# Machine-learning estimates for known or invented materials (not first-principles results)

With ML-r²SCAN+rVV10 with HSE06 band edges, we obtain for Li2Te(111)/RuSi(110) a hole barrier from the film into the substrate of -1.18 eV.

Calculations on paired Ta-on-W and W-on-Ta antisites in WTa2O7 (P2/c) (charge: 0) with ML-r²SCAN yield a swap energy ΔE_swap for two nearby atoms of -0.07 eV.

With ML-r²SCAN, we obtain for silver aluminium oxide (R-3m) (absolute temperature 300 K) an isotopically pure κph of 46 W/m-K.

With ML-r²SCAN+rVV10 with HSE06 band edges, we obtain for the 1L-WSi2N4/Zn(10-10) interface (remark: this method failed a lab check) an n-type barrier height of 1.17 eV.

With ML-PBEsol, we obtain for Ga2Fe6C(100) surface (Fm-3m) a surface energy per unit area of 2.26 J/m².

Calculations on the In0.75Al0.1875Ga0.0625As/InAs1−xSbx (x = 0.125) heterojunction, pseudomorphic on In0.75Al0.25As(001) with ML-HSE06 + SOC (remark: this method failed a lab check) yield an electron barrier from the first layer into the second layer of -0.25 eV.

With ML-r²SCAN+rVV10 with HSE06 band edges, we obtain for NaBr(100)/PdF4(010) a hole barrier from the film into the substrate of 1.62 eV.

With ML-HSE06 + SOC, we obtain for the InxGa1−xAs (x = 0.5)/In0.25Al0.375Ga0.375As heterojunction, pseudomorphic on InAs(001) (remark: this method failed a lab check) a hole barrier from the first layer into the second layer of 0.09 eV.